Estimates from a network trained on simulations for materials that may not exist (not first-principles results):

According to ML-DFT-HSE06, a Sr-for-Ag substitution in Ag2CaGeSe4 (space group I-42m) (remark: further charges may be stable) has an E(0/+) - E_VBM of 1.22 eV. At the ML-DFT-HSE06 level, interstitial H in AgVO3 (space group Cm) (remark: further charges may be stable) shows an E(0/+) - E_VBM of 1.37 eV. At the ML-DFT-HSE06 level, As vacancy in ZnSiAs2 (space group I-42d) (remark: further charges may be stable) shows an E(0/+) - E_VBM of 0.48 eV. At the ML-r2SCAN with HSE06 band edges level, Ga on Na's site in NaGaO2 (space group R-3m) (remark: further charges may be stable) shows an E(0/+) - E_VBM of 3.96 eV.